These calculated values have been blurred a little, so none is exact

{"compound": "monoclinic Ga2O3", "system": "indium-for-gallium substitution neighboring a magnesium-for-gallium substitution", "method": "approximate HSE06", "E_bind (In_Ga[0] + Mg_Ga[0] ⇌ (In_Ga-Mg_Ga)[0], positive means attraction) [eV]": -0.15}
{"compound": "wurtzite BeO", "space_group": "P6_3mc", "system": "fluorine-for-oxygen substitution neighboring a beryllium vacancy", "method": "approximate HSE06", "E_bind (F_O[+] + V_Be[−] ⇌ (F_O-V_Be)[0], positive means attraction) [eV]": 1.64}
{"compound": "A-La2O3", "system": "germanium-for-lanthanum substitution neighboring a lanthanum vacancy", "method": "approximate HSE06", "remark": "the host may rearrange around Ge_La–v_La(0); Ge_La–v_La can rearrange into a lower defect", "charge-state transition level (0/2−) under the CBM [eV]": 4.04}
{"compound": "rhombohedral AlLaO3", "space_group": "R-3c", "system": "copper interstitial migration, charge state +2, unpaired electrons: 1", "method": "approximate HSE06", "energy barrier for three-dimensional migration [eV]": 2.49}
{"compound": "beta-Si3N4", "system": "carbon-for-silicon substitution neighboring a silicon vacancy", "method": "approximate HSE06", "remark": "C_Si–v_Si(+2) can rearrange into a lower defect; the host may rearrange around C_Si–v_Si(+2); C_Si–v_Si can rearrange into a lower defect; v_Si can rearrange into a lower defect", "E_bind (C_Si[+] + V_Si[0] + h⁺ ⇌ (C_Si-V_Si)[2+], positive means attraction) [eV]": 2.86}
{"compound": "HfO2", "space_group": "Pca21", "system": "C on O's site next to N on O's site", "method": "approximate HSE06", "remark": "C_O–N_O(+5) may not be converged", "charge-state transition level (5+/3+) referenced to the VBM [eV]": 2.76}
{"compound": "zinc-blende CdTe", "space_group": "F-43m", "system": "In on Cd's site next to interstitial H", "method": "approximate HSE06", "E_bind (In_Cd[+] + H_i[−] ⇌ (In_Cd-H_i)[0], positive means attraction) [eV]": 1.11}
{"compound": "diamond cubic Si", "space_group": "Fd-3m", "system": "Pt on Si's site next to S on Si's site", "method": "approximate HSE06", "charge-state transition level (0/2−) under the CBM [eV]": 0.08}
{"compound": "zircon (ZrSiO4)", "system": "lanthanum-for-zirconium substitution neighboring a phosphorus-for-silicon substitution", "method": "approximate HSE06", "E_bind (La_Zr[−] + P_Si[+] ⇌ (La_Zr-P_Si)[0], positive means attraction) [eV]": 0.85}
{"compound": "zinc-blende GaP", "space_group": "F-43m", "system": "vacancy of Ga next to a vacancy of P", "method": "approximate HSE06", "charge-state transition level (2−/3−) under the CBM [eV]": 0.63}
{"compound": "HfZrO4", "space_group": "Pc", "system": "Al on Hf's site next to Si on Hf's site, an ordered alloy", "method": "approximate HSE06", "remark": "the host may rearrange around Al_Hf–Si_Hf(+1)", "E_bind (Al_Hf[0] + Si_Hf[+] ⇌ (Al_Hf-Si_Hf)[+], positive means attraction) [eV]": 0.34}
{"compound": "cubic BN", "space_group": "F-43m", "system": "sulfur-for-nitrogen substitution neighboring a nitrogen vacancy", "method": "approximate HSE06", "remark": "S_N–v_N can rearrange into a lower defect; v_N can rearrange into a lower defect", "E_bind (S_N[+] + V_N[0] ⇌ (S_N-V_N)[+], positive means attraction) [eV]": 0.8}
{"compound": "wurtzite AlN", "space_group": "P6_3mc", "system": "calcium-for-aluminum substitution neighboring a sulfur-for-nitrogen substitution", "method": "approximate HSE06", "charge-state transition level (+/0) under the CBM [eV]": 4.58}
{"compound": "zinc blende Si0.5Ge0.5", "system": "germanium divacancy, ordered mixed crystal", "method": "approximate HSE06", "remark": "v_Ge–v_Ge(0) can rearrange into a lower defect; v_Ge–v_Ge(-1) can rearrange into a lower defect", "charge-state transition level (0/−) under the CBM [eV]": 1.11}
{"compound": "α-quartz SiO2", "system": "aluminum-for-silicon substitution neighboring a fluorine-for-oxygen substitution", "method": "approximate HSE06", "E_bind (Al_Si[−] + F_O[+] ⇌ (Al_Si-F_O)[0], positive means attraction) [eV]": 2.29}
{"compound": "zinc blende InP", "system": "hydrogen interstitial neighboring a hydrogen interstitial", "method": "approximate HSE06", "E_bind (E_F at the CBM, positive means attraction) [eV]": 1.78}
{"compound": "sapphire (Al2O3)", "system": "carbon-for-aluminum substitution neighboring a calcium-for-aluminum substitution", "method": "approximate HSE06", "charge-state transition level (0/−) referenced to the VBM [eV]": 5.06}
{"compound": "3C-SiC", "space_group": "F-43m", "system": "vacancy-mediated germanium diffusion on the silicon sublattice, charge state -1, unpaired electrons: 3", "method": "approximate r2SCAN", "remark": "If the spin changes on the way, to 1 unpaired electrons, the barrier in r2SCAN could be as low as 3.52 eV; If the spin changes on the way, to 1 unpaired electrons, the barrier in HSE06 could be as low as 3.47 eV", "energy barrier for three-dimensional migration [eV]": 3.91}
{"compound": "monoclinic InGaZnO4 (indium gallium zinc oxide)", "space_group": "P2/m", "system": "silicon-for-gallium substitution neighboring a hydrogen interstitial, ordered mixed crystal", "method": "approximate HSE06", "E_bind (E_F at midgap, positive means attraction) [eV]": -0.2}
{"compound": "tetragonal HfSiO4", "space_group": "I4_1/amd", "system": "oxygen vacancy neighboring a hydrogen interstitial", "method": "approximate HSE06", "remark": "the atom fills the vacancy", "charge-state transition level (+/−) under the CBM [eV]": 1.7}
{"compound": "Ge-I", "system": "substitutional phosphorus neighboring a fluorine interstitial", "method": "approximate HSE06", "E_bind (E_F at the VBM, positive means attraction) [eV]": 0.12}
{"compound": "wurtzite GaN", "space_group": "P6_3mc", "system": "carbon-for-gallium substitution neighboring a tin-for-gallium substitution", "method": "approximate HSE06", "E_bind (E_F at midgap, positive means attraction) [eV]": -0.52}
{"compound": "2H-MoS2", "system": "chlorine-for-sulfur substitution neighboring a sulfur vacancy", "method": "approximate HSE06", "E_bind (neutral defects, positive means attraction) [eV]": 0.84}
{"compound": "zinc blende ZnSe", "system": "zinc vacancy", "method": "approximate HSE06", "charge-state transition level (−/2−) referenced to the VBM [eV]": 0.13}
{"compound": "monoclinic ZrO2", "space_group": "P21/c", "system": "C on O's site next to Cl on O's site", "method": "approximate HSE06", "remark": "a level of C_O–Cl_O may be missing", "E_bind (C_O[2+] + Cl_O[+] ⇌ (C_O-Cl_O)[3+], positive means attraction) [eV]": 0.44}
{"compound": "MgO", "space_group": "Fm-3m", "system": "N on O's site", "method": "approximate HSE06", "charge-state transition level (0/−) referenced to the VBM [eV]": 2.58}
{"compound": "alpha-quartz GeO2", "space_group": "P3_121", "system": "germanium vacancy neighboring a hydrogen interstitial", "method": "approximate HSE06", "remark": "v_Ge–H_i can rearrange into a lower defect; v_Ge can rearrange into a lower defect", "E_bind (V_Ge[−] + H_i[+] ⇌ (V_Ge-H_i)[0], positive means attraction) [eV]": 3.12}
{"compound": "zinc blende ZnS", "space_group": "F-43m", "system": "phosphorus interstitial migration, charge state -1", "method": "approximate HSE06", "energy barrier for three-dimensional migration [eV]": 1}
{"compound": "SrTiO3", "space_group": "I4/mcm", "system": "Sb migration by the interstitial mechanism, tetragonal, charge +5", "method": "approximate r2SCAN", "energy barrier for three-dimensional migration [eV]": 4.05}
{"compound": "cubic Y2O3", "system": "oxygen vacancy", "method": "approximate HSE06", "charge-state transition level (0/−) referenced to the VBM [eV]": 4.92}
{"compound": "fcc Ir", "space_group": "Fm-3m", "system": "hydrogen interstitial migration", "method": "approximate r2SCAN", "energy barrier for three-dimensional migration [eV]": 0.38}